Approximate values: calculated results with some random noise added.

Density functional theory with approximate r2SCAN puts the binding energy of the complex (Cd(Ga)[0] + Cd(Ga)[+] -> (Cd(Ga)-Cd(Ga))[+], > 0 is attractive) for Cd(Ga)-Cd(Ga) in alpha-GaN at about 0.0 eV.
Based on approximate r2SCAN, the lowest obtained energy ΔE_min at 4.54 Å defect spacing and charge -3, measured from the closest-pair configuration for Lu on Hf's site next to Mg on Hf's site in monoclinic HfO2 (P21/c) is estimated at about -0.1 eV.
Evaluating the binding energy of the complex (neutral defects, > 0 is attractive) for Sc(Zr)-Y(Zr) in monoclinic ZrO2 (P21/c) (remark: the host may rearrange around Sc_Zr–Y_Zr(0)) with approximate HSE06 gives about 1.0 eV.
Evaluating the (0/−) thermodynamic transition level above the valence band edge for Cl on S's site next to P on S's site in 2H-MoS2 (P63/mmc) with approximate r2SCAN gives 1.02 eV.
The entry for the In0.625Al0.375P/AlAs heterojunction on a (001) GaAs substrate records the approximate HSE06+SOC conduction band discontinuity ΔE_c (positive if higher in AlAs) as about -0.19 eV.
The lowest obtained energy ΔE_min at 3.53 Å defect spacing and charge -2, measured from the closest-pair configuration for N(O)-N(O) in ferroelectric orthorhombic HfO2, according to approximate r2SCAN, is 0.17 eV.
For a Mo2S3 contact to GaSb(110) (remark: this method failed its lab check), the φ_Bp at the approximate r2SCAN with HSE06 band edges level of theory is -0.30 eV.
For Ga in Pd at 650 K, we find the approximate r2SCAN E_seg at the most stable site to be about -0.70 eV.
We report the approximate HSE06+SOC valence band discontinuity ΔE_v (positive if higher in Si0.90625Sn0.09375) for the Si0.90625Sn0.09375/Si0.875Ge0.125 heterojunction on a (001) Si0.75Ge0.25 substrate as about 0.4 eV.
Going by approximate r2SCAN, the E_m (3D, upper bound) for interstitial C diffusion in bulk 2H-WS2 (neutral charge state) should be 2.95 eV.
[approximate HSE06+SOC] The change in electron Schottky barrier height for Sb for Si in plane 4 (site 3, with 4 Si as neighbours) at a contact of amorphous Ni0.50Si0.50 on Si, sample 4 is -1.09 eV.
For Al(Zn)-Cu(Zn) in wurtzite ZnO, the binding energy of the complex (Al(Zn)[+] + Cu(Zn)[0] -> (Al(Zn)-Cu(Zn))[+], > 0 is attractive) at the approximate HSE06 level of theory is 0.39 eV.
Method: approximate HSE06; property: 3D migration barrier; structure: interstitial La diffusion in fluorite-type CaF2 (3+ charge state); value: about 3.10 eV.
Property: conduction band discontinuity ΔE_c (positive if higher in Si0.5Ge0.5); system: the interface between the Si0.5Ge0.5 film and the Si(111) substrate (remark: the alloy is an ordered stand-in); approximate r2SCAN value: 0.0 eV.
The value we adopt for the approximate r2SCAN mean segregation energy ΔE_seg per point defect of a Σ13(510) grain boundary in Cu with S in hole 1 and its roomy atom taken out and its tight atom taken out is about -0.77 eV.
In approximate r2SCAN, the (3+/2+) thermodynamic transition level above the valence band edge associated with N on O's site next to a vacancy of O in HfSiO4 (I41/amd) is about 0.49 eV.
Q: What is the approximate r2SCAN relative energy when substituting for Si in the first Si atomic layer (main interface site = 0) for gallium substituted for germanium or silicon at the interface of Si0.75Ge0.25 grown on Si(110) (areal density 1.19 × 10¹⁴ cm⁻²) (remark: the alloy is an ordered stand-in)? A: 0.02 eV.
Applied to YOBr on WSeTe (remark: this method failed a lab check: barrier for holes), approximate r2SCAN+rVV10 with HSE06 band edges gives the valence band discontinuity ΔE_v (positive if higher in WSeTe) as 4.07 eV.
